rhombohedral YOF(0001) deposited on tetragonal BaTiO3(100) / ML-r²SCAN+rVV10 with HSE06 band edges / valence offset (film less substrate): -0.36 eV
amorphous Fe67Al17Cu16 / ML-r²SCAN (remark: a learned potential made the glass) / density: 6.99 g/cm³
CuAu(101)/TiO2-terminated BaTiO3(001) interface / ML-r²SCAN+rVV10 with HSE06 band edges / electron barrier: 0.13 eV
HfCoSr2O6 [Fm-3m, #225], (331)-oriented surface / an ML model of the study of adsorption in HSE06 (starting from r²SCAN's structures) / adsorption energy of NH3 by HSE06: -1.46 eV